Values estimated by a neural network for materials that may not exist (not simulated directly)

- Na3Cd2SbO6 (Fddd): ML-r2SCAN electron Fröhlich coupling constant 1.56
- RuP3O9 (P-1): ML-r2SCAN electron Fröhlich coupling constant 4.8
- Zn(BF4)2 (C2/c): ML-r2SCAN+rVV10 and r2SCAN electron Fröhlich coupling constant 4.1
- monoclinic ordered Sn0.75Ge0.25Se (Pm): ML-r2SCAN+rVV10 and r2SCAN electron Fröhlich coupling constant 0.41